ML-HSE06 + spin-orbit coupling gives the interface of Si0.25Ge0.65625Sn0.09375 with Al0.3125Ga0.6875As0.8125P0.1875 grown on GaP(110) (remark: this method failed a lab check) an electron barrier from the first layer into the second of 0.42 eV. ML-r2SCAN predicts that CaAg3Ta11O30 (R3) has a static dielectric constant of 62.0.